A fitted model's guesses for materials that may not exist

ML-r2SCAN run on Ta3Al4Ge2 (space group C2, No. 5) finished: color coordinate L* = 75.1